# Values estimated by a neural network for possibly hypothetical materials (not first-principles results)

[ML-r2SCAN with HSE06 band edges] TaSi2/c-BN(001) Schottky contact (remark: this method failed a lab check): barrier height Φ_Bn = 2.94 eV
[ML-r2SCAN with HSE06 band edges] scheelite-type CaWO4, La_Ca center, in the growth regime where the defect forms most readily (remark: further charges may be stable): E_form (E_F at midgap) = -1.15 eV
[ML-r2SCAN+rVV10 with HSE06 band edges] LiTaO3(11-20)/BaSnO3(110) heterointerface: valence band offset (film relative to the substrate) = -0.40 eV
[ML-r2SCAN] IrAgZn2 in P4/mmm: plasma energy ħω_p = 6.07 eV